lead hafnate/KNb<sub>x</sub>Sb<sub>1−x</sub>O<sub>3</sub> (x = 0.5) heterostructure, strained to BaHf<sub>0.75</sub>Ti<sub>0.25</sub>O<sub>3</sub> (001)
functional: an ML model of a dielectric-dependent hybrid+SOC
remark: this method failed a lab check
electron barrier from the first layer into the second: -0.4 eV

β-Al1.5In0.5O3/β-Ga2O3 on β-AlGaO3(−201)
functional: an ML model of a dielectric-dependent hybrid+SOC
remark: this method failed a lab check
electron barrier from the first layer into the second: -0.9 eV

strontium titanate/La<sub>x</sub>Y<sub>1−x</sub>ScO<sub>3</sub> (x = 0.5) heterostructure, strained to KTa<sub>0.5</sub>Nb<sub>0.5</sub>O<sub>3</sub> (001)
functional: an ML model of a dielectric-dependent hybrid+SOC
remark: this method failed a lab check
electron barrier from the first layer into the second: 2.6 eV

strontium hafnate/LaAl<sub>x</sub>Sc<sub>1−x</sub>O<sub>3</sub> (x = 0.75) heterostructure, strained to SrZrO<sub>3</sub> (001)
functional: an ML model of a dielectric-dependent hybrid+SOC
remark: this method failed a lab check
electron barrier from the first layer into the second: -0.1 eV

BaZr<sub>x</sub>Ti<sub>1−x</sub>O<sub>3</sub> (x = 0.5)/Ba<sub>x</sub>Ca<sub>1−x</sub>ZrO<sub>3</sub> (x = 0.5) heterostructure, strained to SrSnO<sub>3</sub> (001)
functional: an ML model of a dielectric-dependent hybrid+SOC
remark: this method failed a lab check
electron barrier from the first layer into the second: 1.1 eV

PbZrO3/KTaO3 on Ba0.5Sr0.5Zr0.25Sn0.75O3(001)
functional: an ML model of a dielectric-dependent hybrid+SOC
remark: this method failed a lab check
electron barrier from the first layer into the second: -0.6 eV

strontium hafnate/LaSc<sub>x</sub>In<sub>1−x</sub>O<sub>3</sub> (x = 0.25) heterostructure, strained to K<sub>0.5</sub>Ag<sub>0.5</sub>NbO<sub>3</sub> (001)
functional: an ML model of a dielectric-dependent hybrid+SOC
remark: this method failed a lab check
electron barrier from the first layer into the second: -0.1 eV

lanthanum scandate/sodium antimonate heterostructure, strained to Ba<sub>0.5</sub>Pb<sub>0.5</sub>TiO<sub>3</sub> (001)
functional: an ML model of a dielectric-dependent hybrid+SOC
remark: this method failed a lab check
electron barrier from the first layer into the second: -3.9 eV

β-Al1.5In0.25Ga0.25O3/β-Al0.75Ga1.25O3 on β-In0.5Ga1.5O3(001)
functional: an ML model of a dielectric-dependent hybrid+SOC
remark: this method failed a lab check
electron barrier from the first layer into the second: -0.3 eV

β-(Al<sub>x</sub>Ga<sub>1−x</sub>)<sub>2</sub>O<sub>3</sub> (x = 0.625)/β-Ga<sub>2</sub>O<sub>3</sub> heterostructure, strained to β-Al<sub>0.5</sub>In<sub>0.25</sub>Ga<sub>1.25</sub>O<sub>3</sub> (010)
functional: an ML model of a dielectric-dependent hybrid+SOC
remark: this method failed a lab check
electron barrier from the first layer into the second: -1.3 eV

β-(In<sub>x</sub>Ga<sub>1−x</sub>)<sub>2</sub>O<sub>3</sub> (x = 0.25)/β-(Al<sub>x</sub>Ga<sub>1−x</sub>)<sub>2</sub>O<sub>3</sub> (x = 0.625) heterostructure, strained to β-Al<sub>0.25</sub>Ga<sub>1.75</sub>O<sub>3</sub> (010)
functional: an ML model of a dielectric-dependent hybrid+SOC
remark: this method failed a lab check
electron barrier from the first layer into the second: 1.8 eV

β-In0.5Ga1.5O3/β-In0.25Ga1.75O3 on β-Al1.25Ga0.75O3(−201)
functional: an ML model of a dielectric-dependent hybrid+SOC
remark: this method failed a lab check
electron barrier from the first layer into the second: 0.2 eV

La0.5Bi0.5Al0.75Sc0.25O3/YAlO3 on LSAT(001)
functional: an ML model of a dielectric-dependent hybrid+SOC
remark: this method failed a lab check
electron barrier from the first layer into the second: 2.5 eV

lanthanum scandate/KNb<sub>x</sub>Sb<sub>1−x</sub>O<sub>3</sub> (x = 0.5) heterostructure, strained to Ba<sub>0.5</sub>Pb<sub>0.5</sub>Hf<sub>0.75</sub>Sn<sub>0.25</sub>O<sub>3</sub> (001)
functional: an ML model of a dielectric-dependent hybrid+SOC
remark: this method failed a lab check
electron barrier from the first layer into the second: -2.2 eV

silver tantalate/LaAl<sub>x</sub>In<sub>1−x</sub>O<sub>3</sub> (x = 0.5) heterostructure, strained to NaTaO<sub>3</sub> (001)
functional: an ML model of a dielectric-dependent hybrid+SOC
remark: this method failed a lab check
electron barrier from the first layer into the second: 2.5 eV

BiAl0.5Sc0.5O3/SrSnO3 on GdScO3(001)
functional: an ML model of a dielectric-dependent hybrid+SOC
remark: this method failed a lab check
electron barrier from the first layer into the second: -0.2 eV

β-Al0.75In0.25GaO3/β-Al1.5In0.25Ga0.25O3 on β-Al0.5In0.25Ga1.25O3(010)
functional: an ML model of a dielectric-dependent hybrid+SOC
remark: this method failed a lab check
electron barrier from the first layer into the second: 0.4 eV

Sr<sub>0.5</sub>Ca<sub>0.5</sub>Zr<sub>0.25</sub>Ti<sub>0.75</sub>O<sub>3</sub>/KTa<sub>x</sub>Sb<sub>1−x</sub>O<sub>3</sub> (x = 0.5) heterostructure, strained to AgNbO<sub>3</sub> (001)
functional: an ML model of a dielectric-dependent hybrid+SOC
remark: this method failed a lab check
electron barrier from the first layer into the second: 0.8 eV

β-Al<sub>1.25</sub>In<sub>0.25</sub>Ga<sub>0.5</sub>O<sub>3</sub>/β-AlIn<sub>x</sub>Ga<sub>1−x</sub>O<sub>3</sub> (x = 0.25) heterostructure, strained to β-Al<sub>0.75</sub>In<sub>0.5</sub>Ga<sub>0.75</sub>O<sub>3</sub> (−201)
functional: an ML model of a dielectric-dependent hybrid+SOC
remark: this method failed a lab check
electron barrier from the first layer into the second: -0.1 eV

NaTa<sub>x</sub>Sb<sub>1−x</sub>O<sub>3</sub> (x = 0.25)/LaAl<sub>x</sub>Sc<sub>1−x</sub>O<sub>3</sub> (x = 0.25) heterostructure, strained to GdScO<sub>3</sub> (001)
functional: an ML model of a dielectric-dependent hybrid+SOC
remark: this method failed a lab check
electron barrier from the first layer into the second: 3.0 eV

β-(Al<sub>x</sub>Ga<sub>1−x</sub>)<sub>2</sub>O<sub>3</sub> (x = 0.625)/β-Al<sub>x</sub>In<sub>1−x</sub>GaO<sub>3</sub> (x = 0.75) heterostructure, strained to β-AlIn<sub>0.25</sub>Ga<sub>0.75</sub>O<sub>3</sub> (010)
functional: an ML model of a dielectric-dependent hybrid+SOC
remark: this method failed a lab check
electron barrier from the first layer into the second: -0.8 eV

calcium stannate/sodium antimonate heterostructure, strained to KNb<sub>0.5</sub>Sb<sub>0.5</sub>O<sub>3</sub> (001)
functional: an ML model of a dielectric-dependent hybrid+SOC
remark: this method failed a lab check
electron barrier from the first layer into the second: -1.9 eV

β-Al0.25In0.25Ga1.5O3/β-In0.25Ga1.75O3 on β-Al0.25In0.25Ga1.5O3(010)
functional: an ML model of a dielectric-dependent hybrid+SOC
remark: this method failed a lab check
electron barrier from the first layer into the second: -0.2 eV

β-(Al<sub>x</sub>Ga<sub>1−x</sub>)<sub>2</sub>O<sub>3</sub> (x = 0.375)/β-(Al<sub>x</sub>Ga<sub>1−x</sub>)<sub>2</sub>O<sub>3</sub> (x = 0.75) heterostructure, strained to β-AlIn<sub>0.25</sub>Ga<sub>0.75</sub>O<sub>3</sub> (010)
functional: an ML model of a dielectric-dependent hybrid+SOC
remark: this method failed a lab check
electron barrier from the first layer into the second: 0.7 eV

LaAl<sub>x</sub>Sc<sub>1−x</sub>O<sub>3</sub> (x = 0.25)/potassium tantalate heterostructure, strained to SrTiO<sub>3</sub> (001)
functional: an ML model of a dielectric-dependent hybrid+SOC
remark: this method failed a lab check
electron barrier from the first layer into the second: -2.8 eV

β-(Al<sub>x</sub>Ga<sub>1−x</sub>)<sub>2</sub>O<sub>3</sub> (x = 0.75)/β-(In<sub>x</sub>Ga<sub>1−x</sub>)<sub>2</sub>O<sub>3</sub> (x = 0.125) heterostructure, strained to β-Al<sub>0.25</sub>In<sub>0.25</sub>Ga<sub>1.5</sub>O<sub>3</sub> (001)
functional: an ML model of a dielectric-dependent hybrid+SOC
remark: this method failed a lab check
electron barrier from the first layer into the second: -1.4 eV

β-Ga<sub>2</sub>O<sub>3</sub>/β-(Al<sub>x</sub>Ga<sub>1−x</sub>)<sub>2</sub>O<sub>3</sub> (x = 0.125) heterostructure, strained to β-Al<sub>1.5</sub>Ga<sub>0.5</sub>O<sub>3</sub> (010)
functional: an ML model of a dielectric-dependent hybrid+SOC
remark: this method failed a lab check
electron barrier from the first layer into the second: 0.3 eV

PbHf<sub>x</sub>Sn<sub>1−x</sub>O<sub>3</sub> (x = 0.25)/BaHf<sub>x</sub>Ge<sub>1−x</sub>O<sub>3</sub> (x = 0.75) heterostructure, strained to GdScO<sub>3</sub> (001)
functional: an ML model of a dielectric-dependent hybrid+SOC
remark: this method failed a lab check
electron barrier from the first layer into the second: 1.8 eV

KTa<sub>x</sub>Sb<sub>1−x</sub>O<sub>3</sub> (x = 0.75)/La<sub>x</sub>Bi<sub>1−x</sub>GaO<sub>3</sub> (x = 0.5) heterostructure, strained to K<sub>0.5</sub>Na<sub>0.5</sub>TaO<sub>3</sub> (001)
functional: an ML model of a dielectric-dependent hybrid+SOC
remark: this method failed a lab check
electron barrier from the first layer into the second: 1.0 eV

β-AlGaO<sub>3</sub>/β-Al<sub>0.25</sub>In<sub>0.25</sub>Ga<sub>1.5</sub>O<sub>3</sub> heterostructure, strained to β-Sc<sub>2</sub>O<sub>3</sub> (−201)
functional: an ML model of a dielectric-dependent hybrid+SOC
remark: this method failed a lab check
electron barrier from the first layer into the second: -0.8 eV

PbHfO3/BiAl0.5Sc0.5O3 on Ba0.5Sr0.5Hf0.75Ti0.25O3(001)
functional: an ML model of a dielectric-dependent hybrid+SOC
remark: this method failed a lab check
electron barrier from the first layer into the second: -0.3 eV

β-(In<sub>x</sub>Ga<sub>1−x</sub>)<sub>2</sub>O<sub>3</sub> (x = 0.25)/β-Al<sub>1.25</sub>In<sub>0.5</sub>Ga<sub>0.25</sub>O<sub>3</sub> heterostructure, strained to β-Ga<sub>2</sub>O<sub>3</sub> (−201)
functional: an ML model of a dielectric-dependent hybrid+SOC
remark: this method failed a lab check
electron barrier from the first layer into the second: 0.8 eV